At the ML-r2SCAN+rVV10 level, the neutral point defect V$_{\mathrm{Al}}$ in ordered AlSb$_{0.25}$As$_{0.75}$ [P$\bar{4}$3m, No. 215] (Al-rich growth conditions) shows an energy of formation of 3.8 eV.
At the ML-r2SCAN meta-GGA level, NiMg$_2$La [Cmcm, No. 63] shows a bulk resistivity at room temperature of 55 μΩ-cm.
At the ML-r2SCAN meta-GGA level, melt-quenched amorphous B$_{30}$C$_{44}$Cu$_{26}$ (2.679 g/cc) (remark: a learned potential made the glass) shows a static dielectric constant ε$_0$ of 15.
At the ML-r2SCAN with HSE06 band edges level, O vacancy in CsUGe3Ir4O15 [R-3] (in the growth that favours it most) (remark: further charges may be stable) shows a defect formation energy E^f for a mid-gap Fermi level of 2.2 eV.
According to ML-r2SCAN+rVV10 with HSE06 band edges, cubic PaIr$_3$ (100) deposited on orthorhombic CsPbBr$_3$ (010) (remark: this method failed a lab check) has a barrier height Φ$_{Bn}$ of 1.1 eV.
At the ML-r2SCAN+rVV10 level, an isolated Si solute atom in Au [R$\bar{3}$m, No. 166] shows an E$_{sol}$ relative to the pure solute element of 0.9 eV.
According to ML-r2SCAN meta-GGA, the PtGe$_2$–diamond (110) interface has a specific interface energy γ$_i$ of 4.1 J/m^2.
According to ML-r2SCAN meta-GGA, Al$_3$AuSr$_3$Ge$_2$ [Amm2, No. 38] has a shear modulus G of 39 GPa.
According to ML-r2SCAN meta-GGA, a Zn$_3$Ba/amorphous Al$_2$O$_3$ gate stack, interfacial oxygen 4.5 nm⁻² (remark: a learned potential made the glass; this method failed a lab check) has an eWF of 3.6 eV.
At the ML model of a dielectric-dependent hybrid with spin–orbit coupling level, the interface of KNbO$_3$ with La$_{0.5}$Bi$_{0.5}$Al$_{0.25}$Sc$_{0.75}$O$_3$ on KTaO$_3$(001) (remark: this method failed a lab check) shows a valence band offset E$_v$(KNbO$_3$) − E$_v$(La$_{0.5}$Bi$_{0.5}$Al$_{0.25}$Sc$_{0.75}$O$_3$) of -0.7 eV.
According to ML-r2SCAN meta-GGA, the (201) Au$_5$In$_3$ surface [Cmmm, No. 65] has an electron work function of 4.5 eV.
At the ML model of a dielectric-dependent hybrid with spin–orbit coupling level, β-Al0.5Ga1.5O3/β-In0.5Ga1.5O3 on β-AlIn0.25Ga0.75O3(−201) (remark: this method failed a lab check) shows a valence band offset E$_v$(β-Al$_{0.5}$Ga$_{1.5}$O$_3$) − E$_v$(β-In$_{0.5}$Ga$_{1.5}$O$_3$) of -0.4 eV.
According to ML-r2SCAN meta-GGA, HfNi2Ga on ZnTe(110) has a specific interface energy γ$_i$ of 0.6 J/m^2.
According to ML-r2SCAN meta-GGA, the (11-20) surface of La8Ni2Sn2Pd9Au2 [R3m] has an electron work function of 3.3 eV.
At the ML-HSE06 hybrid DFT level, TaSnAgO$_5$ [C2/c, No. 15] shows a predicted E$_{gap}$ of 3.2 eV.
At the ML-HSE06 with spin–orbit coupling level, the interface of Si$_{0.625}$Ge$_{0.25}$Sn$_{0.125}$ with Si$_{0.71875}$Ge$_{0.28125}$ on Si$_{0.75}$Ge$_{0.25}$(001) (remark: this method failed a lab check) shows a conduction band offset E$_c$(Si$_{0.71875}$Ge$_{0.28125}$) − E$_c$(Si$_{0.625}$Ge$_{0.25}$Sn$_{0.125}$) of 0.0 eV.